Surrogate-model predictions

When hexagonal NbN (10$\bar{1}$0) on top of cubic RuSi (100) is calculated with ML-predicted r²SCAN+rVV10 (remark: this method failed a lab check: work of separation), the interface separation energy is 2.8 J/m^2.